Surrogate-model predictions for real and hypothetical materials (not first-principles results):

formula  space group  case  method  remark  result
a-Ta0.6Y0.4O2.1 in contact with GaN  -  -  ML-r2SCAN with hybrid band edges  a learned potential made the glass; this method failed a lab check  conduction band offset ΔE_c (positive if lower in the semiconductor) 1.5 eV
SnAg2OSe2  Cmc21  missing Sn atom  ML-r2SCAN+rVV10 with HSE06 band edges  further charges may be stable  E(0/−) - E_VBM 0.4 eV
BaGeS2  P21/c  -  ML-r2SCAN+rVV10  without LO-TO splitting  ω_max(Γ) 357 cm-1
PdKCsF6  P3m1  -  ML-DFT-r2SCAN  -  hole effective mass 17 m₀
C49-type ZrSi2(001)/Fe(110) interface  -  -  ML-r2SCAN+rVV10  this method failed a lab check  work of separation W_sep 3.8 J/m²
crystalline VC on top of a-HfSiO4  -  -  ML-DFT-r2SCAN  a learned potential made the glass  work of separation W_sep without relaxation 0.7 J/m²
SrRu2O5  P-6m2  -  ML-DFT-r2SCAN  -  E_form -1.6 eV per atom
amorphous Hf0.91Lu0.05Al0.04O1.96  -  -  ML-r2SCAN+rVV10  a learned potential made the glass  ΔE_f -3.7 eV per atom